# Values estimated by a neural network for known or invented materials (not first-principles results)

ML-HSE06 run on Rb2HfTeO6 (P2/c) finished: estimated lowest direct bandgap = 4.47 eV
ML-HSE06 run on CaPuF6 (P-31m) finished: estimated lowest direct bandgap = 4.14 eV